GaAs0.8125P0.1875/AlAs0.75Sb0.25 on GaAs(001) by ML-HSE06 with spin–orbit coupling (remark: this method failed a lab check) → valence band step from the second layer to the first layer 0.01 eV
AlSb/In0.625Al0.375P0.375Sb0.625 interface, coherently strained to (110)-oriented InSb by ML-HSE06 with spin–orbit coupling (remark: this method failed a lab check) → valence band step from the second layer to the first layer -0.09 eV
In0.3125Ga0.6875As0.375Sb0.625/AlSb interface, coherently strained to (001)-oriented GaSb by ML-HSE06 with spin–orbit coupling (remark: this method failed a lab check) → valence band step from the second layer to the first layer 0.30 eV
AlP0.125Sb0.875/In0.8125Ga0.1875As0.0625P0.9375 on In0.1875Al0.25Ga0.5625As0.4375P0.5625(001) by ML-HSE06 with spin–orbit coupling (remark: this method failed a lab check) → valence band step from the second layer to the first layer 0.92 eV
InAs1−xPx (x = 0.8125)/Hg0.375Zn0.625S0.5Se0.5 interface, coherently strained to (001)-oriented GaAs by ML-HSE06 with spin–orbit coupling (remark: this method failed a lab check) → valence band step from the second layer to the first layer 0.57 eV
InxGa1−xAs (x = 0.6875)/HgxMg1−xS (x = 0.1875) interface, coherently strained to (110)-oriented Hg0.3125Mg0.6875S by ML-HSE06 with spin–orbit coupling (remark: this method failed a lab check) → valence band step from the second layer to the first layer 2.06 eV
GaSb/InxAl1−xSb (x = 0.25) interface, coherently strained to (001)-oriented InAs by ML-HSE06 with spin–orbit coupling (remark: this method failed a lab check) → valence band step from the second layer to the first layer 0.25 eV
Ge/In0.9375Ga0.0625As0.5P0.5 on InP(001) by ML-HSE06 with spin–orbit coupling (remark: this method failed a lab check) → valence band step from the second layer to the first layer 0.75 eV
ZnxCd1−xSe (x = 0.1875)/Hg0.4375Zn0.25Mg0.3125Se interface, coherently strained to (110)-oriented InAs0.9375Sb0.0625 by ML-HSE06 with spin–orbit coupling (remark: this method failed a lab check) → valence band step from the second layer to the first layer -0.08 eV
Al0.125Ga0.875As0.9375P0.0625/InxAl1−xAs (x = 0.625) interface, coherently strained to (001)-oriented InP by ML-HSE06 with spin–orbit coupling (remark: this method failed a lab check) → valence band step from the second layer to the first layer 0.26 eV
In0.75Al0.25As0.3125P0.125Sb0.5625/In0.125Al0.8125Ga0.0625Sb interface, coherently strained to (110)-oriented MgSe0.1875Te0.8125 by ML-HSE06 with spin–orbit coupling (remark: this method failed a lab check) → valence band step from the second layer to the first layer 0.00 eV
In0.25Ga0.75P0.3125Sb0.6875/GaAs1−xSbx (x = 0.8125) interface, coherently strained to (001)-oriented AlSb by ML-HSE06 with spin–orbit coupling (remark: this method failed a lab check) → valence band step from the second layer to the first layer -0.08 eV
GaSb/Cd0.5625Mg0.4375S0.75Se0.25 interface, coherently strained to (110)-oriented InAs by ML-HSE06 with spin–orbit coupling (remark: this method failed a lab check) → valence band step from the second layer to the first layer 2.11 eV
InxGa1−xAs (x = 0.3125)/In0.75Ga0.25As0.875P0.125 interface, coherently strained to (001)-oriented InAs0.6875P0.3125 by ML-HSE06 with spin–orbit coupling (remark: this method failed a lab check) → valence band step from the second layer to the first layer 0.19 eV
In0.375Ga0.625As0.6875Sb0.3125/Al0.75Ga0.25Sb on GaAs(001) by ML-HSE06 with spin–orbit coupling (remark: this method failed a lab check) → valence band step from the second layer to the first layer -0.20 eV
In0.5Ga0.5As0.8125P0.1875/Hg0.6875Zn0.125Cd0.1875S interface, coherently strained to (110)-oriented InP by ML-HSE06 with spin–orbit coupling (remark: this method failed a lab check) → valence band step from the second layer to the first layer 0.69 eV